Surrogate-model predictions

Cmcm HfSi2(010) on P4/mbm RbAlF4(111) | estimated r2SCAN+rVV10 (remark: this method failed a lab check: work of separation) | ideal work of separation 1.02 J m⁻²
K(110) on LiCl(001) (rock salt structure) | estimated r2SCAN+rVV10 (remark: this method failed a lab check: a work of adhesion's change between two substrates) | ideal work of separation 0.33 J m⁻²
V3Ge (110) (Pm-3n)/AgInO2 (01-12) (R-3m) | estimated r2SCAN+rVV10 (remark: this method failed a lab check: work of separation) | ideal work of separation 3.5 J m⁻²
PbBrF (001) (P4/nmm)/MgO (100) (Fm-3m) | estimated r2SCAN+rVV10 | ideal work of separation 0.32 J m⁻²